Learned estimates of DFT results for materials that may not exist (not calculations).

NaAgAs2Se4 in Pc, monoclinic, substitutional strontium impurity at the silver site; ML-r2SCAN+rVV10 with HSE06 band edges (remark: further charges may be stable); charge-state transition level (+1/0) referenced to the VBM 1.3 eV
Sr3Ga2O6 in I4/mmm, tetragonal, substitutional calcium impurity at the strontium site; ML-r2SCAN with HSE06 band edges (remark: further charges may be stable); charge-state transition level (+1/0) referenced to the VBM 0.2 eV
SrHo2Se4 in Pnma, orthorhombic, selenium-site vacancy; ML-r2SCAN with HSE06 band edges (remark: further charges may be stable; 4f levels left out); charge-state transition level (+1/0) referenced to the VBM 2.1 eV
Ca3GaN3 in P6_3/m, hexagonal, calcium-on-gallium antisite defect; ML-DFT-HSE06 (remark: further charges may be stable); charge-state transition level (+1/0) referenced to the VBM 0.5 eV
Ga3AlN4 in P-43m, cubic, substitutional silicon impurity at the gallium site; ML-DD-RSH-CAM (remark: further charges may be stable); charge-state transition level (+1/0) referenced to the VBM 4.2 eV
wurtz-stannite Cu2MgSiS4, substitutional nickel impurity at the copper site; ML-r2SCAN with HSE06 band edges (remark: further charges may be stable); charge-state transition level (+1/0) referenced to the VBM 0.8 eV
orthorhombic Li3FeF6, fluorine-site vacancy; ML-r2SCAN with HSE06 band edges (remark: further charges may be stable); charge-state transition level (+1/0) referenced to the VBM 4.4 eV
MoN2 in Fd-3m, cubic, hydrogen interstitial defect; ML-DFT-HSE06 (remark: further charges may be stable); charge-state transition level (+1/0) referenced to the VBM 1.1 eV
BaSb2F12 in P-1, O on F's site; ML-r2SCAN+rVV10 with HSE06 band edges (remark: further charges may be stable); charge-state transition level (+1/0) referenced to the VBM 1.6 eV
Zn2BeS3 in Cmc21, Zn vacancy; ML-DFT-HSE06 (remark: further charges may be stable); charge-state transition level (+1/0) referenced to the VBM 0.4 eV
RuPS in P2_1/c, monoclinic, substitutional bromine impurity at the sulfur site; ML-r2SCAN with HSE06 band edges (remark: further charges may be stable); charge-state transition level (+1/0) referenced to the VBM 0.7 eV
NdYSc2O6 in R3, rhombohedral, hydrogen interstitial defect; ML-r2SCAN with HSE06 band edges (remark: further charges may be stable; 4f levels left out); charge-state transition level (+1/0) referenced to the VBM 4.0 eV